- Cr2PtCu (Cmmm): ML-DFT-r2SCAN interband contribution to ε_2 at 0.5 eV 54
- SrPt3Al5 (Cmcm): ML-DFT-r2SCAN interband contribution to ε_2 at 0.5 eV 79